Compound, Method, Remark, Predicted Tauc gap [eV]
Ag57Nb34Ge9 metallic glass, ML-r²SCAN with HSE06's shift, a learned potential made the glass; this method failed a lab check, 2.16
a-(TiO2)0.82(PbO)0.18, ML-r²SCAN with HSE06's shift, a learned potential made the glass; this method failed a lab check, 3.74
amorphous As16Si15Se69, ML-r²SCAN with HSE06's shift, a learned potential made the glass; this method failed a lab check, 1.85
amorphous Si22Al30S48, ML-r²SCAN with HSE06's shift, a learned potential made the glass; this method failed a lab check, 2.40
a-(Al2O3)0.648(Ta2O5)0.257(HfO2)0.095, ML-r²SCAN with HSE06's shift, a learned potential made the glass; this method failed a lab check, 5.01
a-Ge42Sb31Te27, ML-r²SCAN with HSE06's shift, a learned potential made the glass; this method failed a lab check, 0.27
a-Hf20Te33Se47, ML-r²SCAN with HSE06's shift, a learned potential made the glass; this method failed a lab check, 1.21
a-(SnO2)0.844(In2O3)0.133(Ga2O3)0.023, ML-r²SCAN with HSE06's shift, a learned potential made the glass; this method failed a lab check, 2.16